Estimated by a model fitted to DFT

* MoB2(10-14) deposited on RuAl2(001): ML-predicted r2SCAN+rVV10 (remark: this method failed a lab check: work of separation) ideal work of separation 3.12 J/m^2
* Mo-terminated SrMoO3(001) covered by Ni(001): ML-predicted r2SCAN+rVV10 (remark: this method has passed no lab check, and failed one on pairs that react) ideal work of separation 2.75 J/m^2